CeScO2Se in P4mm | ML-DFT (r2SCAN) | energy offset between the first and second valence bands 1.58 eV
B9H13N3O in I4/mmm | ML-r2SCAN+rVV10 | energy offset between the first and second valence bands 0.00 eV
K2N2O5F2 in C2/c | ML-DFT (r2SCAN) | energy offset between the first and second valence bands 0.00 eV
Bi10Ba3O17Br2 in Cc | ML-DFT (r2SCAN) | energy offset between the first and second valence bands 0.01 eV